About these data: all values are estimated by a machine-learned model of the named method and are neither calculated nor measured. Some random noise has been added.

The short answer is that the estimated HSE06 pairwise binding energy for the Mn interstitial paired with Na at an interstitial site at nearest-neighbour distance in ZnSe (remark: all defects neutral) is about 1.3 eV.
The table lists the estimated HSE06 pair binding strength (energy by which the neutral pair lies below its separate neutral constituents) for substitutional Li on the Ga site with Ti substituting for Ga as its nearest neighbour in wurtzite GaN as about 3.2 eV.
The estimated HSE06 result for the pair stabilization energy (energy saved by combining two neutral defects into a neutral complex) of an extra O atom between lattice sites next to S occupying one O site in orthorhombic Si2N2O is 0.3 eV.
The value we adopt for the estimated HSE06 defect-defect binding energy of the nearest-neighbour pair of Zn substituting for Be and Se on the O sublattice in BeO (remark: all defects neutral) is 1.0 eV.
For the first-neighbour pair formed by an extra W atom between lattice sites and Bi substituting for Be in wurtzite BeO, the binding energy (neutral pair relative to its separate neutral parts, positive if bound) at the estimated HSE06 level of theory is 0.1 eV.
According to estimated HSE06, the defect-pair binding energy (all species neutral, positive for attraction) for the 1NN complex of substitutional Sb on the P site with the Mn-on-Ga substitution in zinc-blende GaP equals 0.92 eV.
